Estimates for ideal, clean interfaces

1. orthorhombic Ba₂ZnSb₂(010) covered by rhombohedral SbI₃(101̄1): ML-predicted r2SCAN+rVV10 work of separation 0.48 J/m²
2. Os(0001) on a Ti-terminated Ti₃SiC₂(0001) substrate: ML-predicted r2SCAN+rVV10 (remark: this method has passed no lab check, and failed one on pairs that react) work of separation 5.7 J/m²
3. Pm-3m HoTl(110) on R-3c NdAlO3(10-14): ML-predicted r2SCAN+rVV10 (remark: this method failed a lab check: work of separation) work of separation 1.85 J/m²
4. P42/mnm MoO2(100) on P63/mmc Co(0001): ML-predicted r2SCAN+rVV10 work of separation 1.91 J/m²